# Output of a DFT surrogate

ML-r2SCAN+rVV10 run on amorphous Te-S-As (25 at.% S and 5 at.% As, balance Te) (remark: a learned potential made the glass) finished: E-modulus = 18.1 GPa
ML-DFT (r2SCAN) run on FrPdScF6 (Imma) finished: formation energy from the elements = -3.07 eV atom⁻¹
ML-DFT (r2SCAN) run on Ac3SbO6Cl3 (P-1) finished: estimated energy gap = 1.27 eV
ML-r2SCAN with HSE06's shift run on amorphous Si65N35 oxynitride with 11% N (remark: a learned potential made the glass; this method failed a lab check) finished: estimated band gap energy by the Tauc method = 4.82 eV
ML-r2SCAN with HSE06's shift run on amorphous Se-Sb-Te-Ge (30 at.% Sb, 21 at.% Te and 10 at.% Ge, balance Se) (remark: a learned potential made the glass; this method failed a lab check) finished: estimated band gap energy by the Tauc method = 1.07 eV
ML-DFT (r2SCAN) run on CdTi6S8 (R-3), (10-11) slab finished: electron work function = 4.19 eV
ML-r2SCAN+rVV10 run on CuAu(101) on La2SiO5(100) (X1 oxyorthosilicate structure) (remark: this method failed a lab check) finished: interfacial work of separation = 0.89 J m-2
ML-DFT (r2SCAN) run on GdAlCo2B4C (P4/mmm) (remark: without LO-TO splitting) finished: highest optical phonon frequency at Γ = 1315 cm⁻¹
ML-DFT (r2SCAN) run on ZrNi2Ga/germanium(110) Schottky junction finished: interface energy per unit area = 0.34 J m-2
ML-r2SCAN+rVV10 with HSE06 band edges run on Nb(110) on WO3(010) (monoclinic tungsten trioxide structure) finished: electron barrier height = -0.14 eV
ML-hybrid DFT (HSE06) run on amorphous Ge29As7Te43Se21 (remark: a learned potential made the glass) finished: estimated electronic gap not counting tail states = 1.48 eV
ML-hybrid DFT (HSE06) run on Hf21PoTe2O48 (P-6) finished: estimated energy gap = 3.27 eV
ML-DFT (r2SCAN) run on Ti4PC2As (Pmc21) finished: shear modulus = 117 GPa
ML-r2SCAN+U+rVV10 run on Fe(NO3)2 (P21/c), (10-1) slab finished: VBM depth below vacuum = 7.05 eV
ML-r2SCAN+rVV10 run on 6H silicon carbide (0001)B grown on monoclinic arsenic telluride (201) (remark: this method failed a lab check) finished: interfacial work of separation = 1.50 J m-2
ML-r2SCAN+rVV10 run on amorphous Ti-Ge-O (cation ratio Ti:Ge = 81:19) (remark: a learned potential made the glass) finished: formation energy per atom (E_form) = -2.99 eV atom⁻¹